Estimates, from a fitted model

Columns: ML-estimated atomic volume [Å³]; ML-estimated thermal conductivity [W m⁻¹ K⁻¹]; ML-estimated Debye temperature [K]; ML-estimated enthalpy of formation [eV/atom]
monoclinic In2K6C5O11 (P21/c) 15.88, 1.4, 294, -1.66
Cs2NiH2C4Ga4O 18.36, 1.7, 258, -0.30
KCuSO4F 13.44, 2.0, 347, -1.79
NbSbCl10 28.7, 0.9, 151, -1.08
GdGa0.94Ge1.06 20.8, 11, 289, -0.71
HoNaNiMoO6 (P21) 11.44, 2.0, 433, -2.43
NaSr2Si3HO9 12.98, 1.6, 479, -3.00
TiB2H5C6Cl2O 13.02, 2.9, 276, -0.53